Estimates from a network trained on simulations for possibly hypothetical materials:

We ran ML-DFT-r2SCAN on Ca2Au3Sc4 in Cmce, No. 64 and found that its daylight through a 10 nm film is 37.1 %.